amorphous Al42As32Sn26 oxide was studied in ML-r²SCAN (remark: a learned potential made the glass), where its formation energy equals -2.43 eV/atom.

PbAg (I4mm) was studied in ML-r2SCAN+rVV10, where its plasma frequency equals 7.07 eV.

the GaAs1−xSbx (x = 0.6875)/Ge interface, strained to Ge (001) was studied in ML-HSE06+SOC (remark: this method failed a lab check), where its electron barrier from the first layer into the second equals -0.18 eV.

The neutral V_Se defect in trigonal Mn3Te4As2Se9 (No. 156) (selenium chemical potential at its upper limit) was studied in ML-r2SCAN+rVV10, where its formation energy equals 0.81 eV.

the orthorhombic NpBaLiN3 (110) surface (No. 63) was studied in ML-r²SCAN, where its surface energy equals 0.77 J/m².

monoclinic HfGeS3 (No. 11) was studied in ML-r2SCAN+rVV10, where its hole mass equals 0.73 m_e.

Mn4BiSb3F24 (P-31c) was studied in ML-r2SCAN+U (remark: without LO-TO splitting), where its highest zone-center phonon equals 623 cm⁻¹.

the La(001)/B-terminated MgB2(10−14) interface was studied in ML-r2SCAN+rVV10 (remark: this method failed a lab check), where its work of separation equals 2.46 J/m².

Within ML-r2SCAN+rVV10, the rhombohedral BaRb4I6 (10-10) surface (No. 167) is found to have a surface energy of 0.21 J/m².

Within ML-r²SCAN, the La_Ni + Ni_La antisite pair in monoclinic Ni2LaCa3 (No. 12) (charge: 0) is found to have an energy to exchange two nearby atoms of 2.28 eV.

Within ML-r²SCAN, monoclinic Fe2La7Li3O16 (No. 8) is found to have a hole mass of 7.9 m_e.

monoclinic Ti15HfCa8O40 (No. 8) was studied in ML-HSE, where its electronic permittivity equals 4.11.